# Properties predicted by machine learning (not simulated directly)

[ML-HSE06 + spin-orbit coupling] In0.6875Al0.3125As0.875P0.125/AlP interface grown on InP(001) (remark: this method failed a lab check): barrier height for electrons going from the first layer to the second layer = -0.05 eV
[ML-HSE06 + spin-orbit coupling] Al0.1875Ga0.8125As0.25Sb0.75/AlAs0.4375Sb0.5625 on InP(001) (remark: this method failed a lab check): barrier height for electrons going from the first layer to the second layer = 0.05 eV
[ML-HSE06 + spin-orbit coupling] CdO/Al0.125Ga0.875N on GaN(0001) (remark: this method failed a lab check): barrier height for electrons going from the first layer to the second layer = 1.59 eV
[ML-HSE06 + spin-orbit coupling] Zn0.8125Cd0.1875S0.75Se0.25/SiGe (59.375% Ge) interface grown on InP(001) (remark: this method failed a lab check): barrier height for electrons going from the first layer to the second layer = -0.24 eV
[ML-HSE06 + spin-orbit coupling] GaAs/Al0.0625Ga0.9375As on Al0.3125Ga0.6875As(001) (remark: this method failed a lab check): barrier height for electrons going from the first layer to the second layer = 0.03 eV
[ML-HSE06 + spin-orbit coupling] MgSTe (62.5% Te)/In0.625Al0.375As0.5Sb0.5 interface grown on InP(110) (remark: this method failed a lab check): barrier height for electrons going from the first layer to the second layer = -0.54 eV
[ML-HSE06 + spin-orbit coupling] Hg0.0625Zn0.9375S0.1875Te0.8125/GaAsSb (18.75% Sb) interface grown on GaAs(001) (remark: this method failed a lab check): barrier height for electrons going from the first layer to the second layer = -0.48 eV
[ML-HSE06 + spin-orbit coupling] AlGaAs (81.25% Al)/Ge interface grown on GaAs(001) (remark: this method failed a lab check): barrier height for electrons going from the first layer to the second layer = -0.10 eV